Properties predicted by machine learning (not calculations):

tetragonal Ra₂TiO₄ (space group I4/mmm) / ML-r2SCAN meta-GGA / bulk modulus: 100 GPa
rhombohedral Sr₃Cr₂S₆ (space group R3̄c) / ML-r2SCAN+rVV10 / bulk modulus: 64 GPa
orthorhombic Sc₄BN₅ (space group Ama2) / ML-r2SCAN meta-GGA / bulk modulus: 197 GPa
Ca2Rh2CuGe3 (space group Amm2) / ML-r2SCAN meta-GGA / bulk modulus: 97 GPa
Ba2ZnTcO6 (space group Fm-3m) / ML-r2SCAN meta-GGA / bulk modulus: 140 GPa
B3PRh12 (space group P42/mcm) / ML-r2SCAN meta-GGA / bulk modulus: 269 GPa
orthorhombic SrPbCdO₄ (space group Pmc2₁) / ML-r2SCAN+U / bulk modulus: 119 GPa
trigonal AgPb₂ (space group P3̄m1) / ML-r2SCAN meta-GGA / bulk modulus: 48.4 GPa
tetragonal Ba₂Au₂In (space group P4/mbm) / ML-r2SCAN meta-GGA / bulk modulus: 38.8 GPa
tetragonal Nb₄RuP (space group I422) / ML-r2SCAN meta-GGA / bulk modulus: 220 GPa
EuBr3·6H2O (space group P2/c) / ML-r2SCAN meta-GGA / bulk modulus: 20.2 GPa
orthorhombic Ca₆CdGa₄GeAs₁₀ (space group Immm) / ML-r2SCAN+rVV10 / bulk modulus: 57 GPa
tetragonal CaGd₃Y₄N₈ (space group I4/mmm) / ML-r2SCAN meta-GGA / bulk modulus: 153 GPa
monoclinic InGaBi₂ (space group C2/m) / ML-r2SCAN+rVV10 / bulk modulus: 41.8 GPa
hexagonal MgBe₃Te₄ (space group P6₃mc) / ML-r2SCAN+rVV10 / bulk modulus: 54 GPa
trigonal Yb₇MgZn₉Pd₈ (space group P3m1) / ML-r2SCAN meta-GGA / bulk modulus: 80 GPa
hexagonal ScC₂F₇ (space group P6̄2m) / ML-r2SCAN meta-GGA / bulk modulus: 18.2 GPa
trigonal SrCaIn₈Rh₁₀ (space group P3) / ML-r2SCAN meta-GGA / bulk modulus: 128 GPa
triclinic BaCa₃SnO₆ (space group P1̄) / ML-r2SCAN+rVV10 / bulk modulus: 109 GPa
tetragonal Y₄PtSe₃ (space group I4/mmm) / ML-r2SCAN meta-GGA / bulk modulus: 78 GPa
CaIn7GaAgAu2 (space group Pm-3) / ML-r2SCAN meta-GGA / bulk modulus: 61 GPa
tetragonal Mg₃Pt₆Ga₂Sb (space group I4/mmm) / ML-r2SCAN meta-GGA / bulk modulus: 145 GPa
tetragonal BaPd₃Ge (space group I4mm) / ML-r2SCAN+rVV10 / bulk modulus: 91 GPa
tetragonal HfNb₂Mn (space group I4/mmm) / ML-r2SCAN meta-GGA / bulk modulus: 141 GPa